According to ML-DFT-r2SCAN, Cr2MnRuN [#38] has a shear modulus G of 108 GPa.

At the ML-HSE06 with spin–orbit coupling level, the GaP0.3125As0.6875–Ga0.9375In0.0625Sb heterointerface, coherently strained to (001)-oriented GaAs (remark: this method failed a lab check) shows a conduction band offset of In0.0625Ga0.9375Sb with respect to GaAs0.6875P0.3125 of -0.03 eV.

According to ML-r2SCAN with HSE06 band edges, a N_O center in AlGeO3 [#162] (remark: further charges may be stable) has an acceptor ionization energy (-/0) of 2.49 eV.

According to ML-r2SCAN+rVV10 with HSE06 band edges, the orthorhombic Cu2SnTe3(010)/orthorhombic SrBi2Ta2O9(100) contact (remark: this method failed a lab check) has an electron injection barrier of 0.49 eV.

At the ML-r2SCAN+rVV10 level, a cubic ZnS(110)/monoclinic HgCdO2(11-1) junction (remark: this method failed a lab check) shows an ideal work of separation of 0.67 J/m2.

According to ML-DFT-r2SCAN, La2Pd4LuZn3 [#115] has a formation enthalpy of -0.72 eV atom⁻¹.

At the ML-DFT-r2SCAN level, crystalline Ga3WC4 on amorphous HfO2 with 7 O/nm² between them (remark: a learned potential made the glass) shows a work of separation W_sep without relaxation of 2.75 J/m2.

At the ML-DFT-r2SCAN level, SmEr3S6 [#11] shows a high-frequency dielectric constant ε∞ of 6.35.

At the ML-DFT-HSE06 level, La2SbIrO8 [#2] shows an estimated bandgap of 1.89 eV.

According to ML-DFT-r2SCAN, amorphous Ge23Te68S9 (remark: a learned potential made the glass) has a static relative permittivity of 24.9.

According to ML-r2SCAN+rVV10 with HSE06 band edges, cubic HfO2(110) covered by rhombohedral Bi2Te2Se(0001) has a valence band offset of Bi2Te2Se with respect to HfO2 of 1.15 eV.

At the ML-r2SCAN+rVV10 level, a cubic Cu(111)/tetragonal ThSiO4(100) junction (remark: this method failed a lab check) shows an ideal work of separation of 0.92 J/m2.

According to ML-DFT-HSE06, rubidium tetraperoxomolybdate(VI) [#14] has an estimated bandgap of 3.63 eV.

According to ML-r2SCAN+rVV10 with HSE06 band edges, rhombohedral CaSnO3(10-14) covered by triclinic Ca2V2O7(001) has a valence band offset of Ca2V2O7 with respect to CaSnO3 of -0.31 eV.

At the ML-DFT-r2SCAN level, Rh5Zn2SiC2 [#127] shows an estimated bandgap of 0.00 eV.

According to ML-r2SCAN+rVV10, Cs2K2Zr3Sc6Pt3Se24 [#1] has a formation enthalpy of -1.44 eV atom⁻¹.